{"compound": "ZnCr4Ga4CuIr4", "space_group": "Pmmm", "method": "ML-r2SCAN", "unscreened Drude plasma energy [eV]": 3.05}
{"compound": "Ti3PbO8", "space_group": "P2", "method": "ML-r2SCAN", "SOC-corrected formation energy [eV atom⁻¹]": -2.68}
{"compound": "Ta5SAs2", "space_group": "Immm", "method": "ML-r2SCAN", "C_abs/V of a small sphere in water (400–700 nm) [μm²/μm³]": 12.6}
{"compound": "KPtF6", "space_group": "R-3", "method": "ML-r2SCAN", "smallest eigenvalue of the unscreened plasma frequency tensor [eV]": 0.63}
{"compound": "SnZrO3", "space_group": "Fmm2", "system": "for T = 300 K", "method": "ML-r2SCAN+rVV10", "heat capacity at constant volume (Cv) [MJ/(m³ K)]": 2.26}
{"compound": "CsRbHgCl4", "space_group": "P21/m", "method": "ML-r2SCAN", "electronic band gap at the r2SCAN level without SOC [eV]": 3.27}
{"compound": "ZrFe2Zn4", "space_group": "P21/m", "method": "ML-r2SCAN", "imaginary part of the dielectric constant due to interband transitions at 3 eV": 15.6}
{"compound": "Ag4Ru2H7As4O18", "space_group": "P21/c", "method": "ML-r2SCAN", "ΔE to next CB (same spin) [eV]": 0.01}